Neural-network predictions

[ML-DFT-r2SCAN] BaAu6Zn4 [P-6m2, hexagonal]: ε′(633 nm) = -16.8
[ML-DFT-r2SCAN] Y3Ge2Se [P4/mbm, tetragonal]: ε′(633 nm) = 2.7
[ML-DFT-r2SCAN] Ni12GeB5 [Immm, orthorhombic]: ε′(633 nm) = -6.9
[ML-DFT-r2SCAN] YAu3Cu2 [P6/mmm, hexagonal]: ε′(633 nm) = -8.2
[ML-DFT-r2SCAN] Sc4RhPd2Au [R-3m, rhombohedral]: ε′(633 nm) = -4.8
[ML-DFT-r2SCAN] ThZnTl [P63/mmc]: ε′(633 nm) = -0.1
[ML-r2SCAN+rVV10] Mg7Bi5 [I-4, tetragonal]: ε′(633 nm) = 14.2
[ML-DFT-r2SCAN] Pr2Co2SnC [Immm, orthorhombic]: ε′(633 nm) = 1.2
[ML-r2SCAN+rVV10] HfOsTe [F-43m]: ε′(633 nm) = 15.4
[ML-DFT-r2SCAN] Sc5Nb3N8 [R-3m]: ε′(633 nm) = -7.6
[ML-DFT-r2SCAN] Pt4Si [P3, trigonal]: ε′(633 nm) = -5.5
[ML-DFT-r2SCAN] Ga2BiO4 [I4/mmm, tetragonal]: ε′(633 nm) = 1.0
[ML-DFT-r2SCAN] Ce3Hf3AlCd2Pd7 [R-3m]: ε′(633 nm) = -3.7
[ML-r2SCAN+rVV10] Sc4SbAsSe2 [P2/m]: ε′(633 nm) = 5.7
[ML-DFT-r2SCAN] Ra2MgTaO6 [Fm-3m]: ε′(633 nm) = 2.2
[ML-DFT-r2SCAN] Cu2MnSn2 [P4/mbm, tetragonal]: ε′(633 nm) = -16.2
[ML-DFT-r2SCAN] La3Sc3Zn2Au2 [P2_1/m, monoclinic]: ε′(633 nm) = -5.8
[ML-DFT-r2SCAN] YMgPdIn [F-43m, cubic]: ε′(633 nm) = -3.2
[ML-DFT-r2SCAN] GdZnIn5 [P4/mmm]: ε′(633 nm) = -18.4
[ML-DFT-r2SCAN] BaMgPt2Cu [I-4m2, tetragonal]: ε′(633 nm) = -0.5
[ML-DFT-r2SCAN] YScZn4 [P6/mmm, hexagonal]: ε′(633 nm) = -3.4
[ML-DFT-r2SCAN] Sr2Ca3Ga5Sn [P-6m2, hexagonal]: ε′(633 nm) = 1.4
[ML-DFT-r2SCAN] TiRh4Zn2Ba [P4/mmm, tetragonal]: ε′(633 nm) = 3.8
[ML-DFT-r2SCAN] SrCo4P12 [Im-3, cubic]: ε′(633 nm) = 17.6
[ML-DFT-r2SCAN] YSc5Zn6 [Immm, orthorhombic]: ε′(633 nm) = 1.7
[ML-DFT-r2SCAN] In2GaBIr5 [P2_1/m, monoclinic]: ε′(633 nm) = 1.8
[ML-DFT-r2SCAN] Pt2GaSi [P2_1/m, monoclinic]: ε′(633 nm) = 7.1
[ML-DFT-r2SCAN] Ca3Ni2 [P4_2/mnm, tetragonal]: ε′(633 nm) = -4.1
[ML-DFT-r2SCAN] SrInSi [P6_3/mmc, hexagonal]: ε′(633 nm) = 9.9
[ML-DFT-r2SCAN] FeMn2AlC [P4/mmm, tetragonal]: ε′(633 nm) = 3.8
[ML-DFT-r2SCAN] Na9S8 [Fm-3m, cubic]: ε′(633 nm) = 2.3
[ML-DFT-r2SCAN] Cu2PtZn7 [P-4m2, tetragonal]: ε′(633 nm) = -16.6